Surrogate-model predictions

Q: What does ML-r2SCAN give for Nb hopping via vacancies in SiC (space group P63mc) (4H, on Si's site, paired with a vacancy of Si, charge -1)?
A: The diffusion barrier is 4.26 eV.

Q: What does ML-predicted HSE06 give for substitutional Li on the Zr site as a nearest neighbour of substitutional Na on the Hf site in Hf0.5Zr0.5O2 in hafnia's polar orthorhombic form, with Hf and Zr in alternate (001) planes?
A: The neutral complex dissociation energy is 1.53 eV.

Q: What does ML-predicted HSE06 give for Ca on Ga's site next to interstitial Cr in β-Ga2O3 (space group C2/m)?
A: The Fermi-level-dependent binding energy at the conduction band's bottom is 0.32 eV.

Q: What does ML-HSE06 give for the first-neighbour pair formed by B at a site normally held by Hf and the Be-on-Hf substitution in m-HfO2?
A: The association energy for B_Hf(+1) + Be_Hf(+1) → B_Hf–Be_Hf(+2) is 1.45 eV.

Task: estimate the estimated HSE06 result for a nearest-neighbor pair of Y replacing a Ga atom and Fe at a Ga site in wurtzite GaN (remark: shallow levels aren't counted).
Answer: location of ε(0/-1) above the valence band edge 2.7 eV

Task: estimate the estimated HSE06 result for Ti at a site normally held by Ga and substitutional Si on the Ga site on neighbouring sites in zinc-blende GaAs (space group F-43m) (remark: shallow levels aren't counted).
Answer: CBM-referenced depth of ε(+2/+1) 0.96 eV

Q: What does surrogate HSE06 give for a Ba_Zn substitution beside barium in place of one zinc atom in wurtzite ZnO (space group P63mc)?
A: The binding energy (Fermi level at mid-gap) is 0.09 eV.

Task: estimate the ML-HSE06 result for the nearest-neighbour configuration of N occupying one O site and a single Sn atom replacing Zn in crystalline InGaZnO4, with Ga and Zn ordered in rows.
Answer: binding energy with pair and constituents neutral 2.26 eV

Task: estimate the ML-predicted HSE06 result for S occupying one O site and Mo occupying one Y site side by side in bixbyite Y2O3 (remark: shallow levels aren't counted).
Answer: -1/-2 ionization level above the VBM 5.31 eV

Task: estimate the ML-estimated HSE06 result for Cu substituting for Zr and substitutional Y on the Zr site on neighbouring sites in monoclinic ZrO2 (remark: shallow levels aren't counted).
Answer: energy of the -3/-4 transition above the valence band top 3.29 eV

Task: estimate the surrogate HSE06 result for substitutional Ca on the Mg site and Y substituting for Mg side by side in rock-salt MgO (remark: shallow levels aren't counted).
Answer: (0/-1) level measured from the valence band maximum 6.43 eV

Task: estimate the ML-HSE06 result for N on the O site next to a Ni_Al substitution in alpha-Al2O3 (space group R-3c).
Answer: binding energy for E_F pinned at the conduction band's bottom -0.99 eV

Q: What does ML-estimated HSE06 give for Hf migration by the interstitial mechanism in ZnTe (space group F-43m) (zinc-blende, charge +2)?
A: The activation energy for migration is 1.59 eV.

Task: estimate the ML-estimated HSE06 result for the Ge_Al-Li_i complex in wurtzite AlN.
Answer: binding energy for Ge_Al(+1) + Li_i(+1) → Ge_Al–Li_i(+2) -0.55 eV

Q: What does ML-estimated HSE06 give for the V_Ge-Fe_i pair in quartz-type GeO2?
A: The binding energy of the complex formed via v_Ge(-2) + Fe_i(+1) → v_Ge–Fe_i(-1) is 4.31 eV.

Task: estimate the ML-estimated HSE06 result for a complex of substitutional Y on the Si site and substitutional F on the O site at nearest-neighbour separation in low quartz (SiO2).
Answer: energy gain upon F_O(+1) + Y_Si(-1) → F_O–Y_Si(0) 2.81 eV